Machine-learning estimates, not calculations

estimated r2SCAN+rVV10 predicts that Pd(100)/ZrSiO4(100) (remark: this method failed a lab check: work of separation) has a work of separation of 1.03 J/m^2.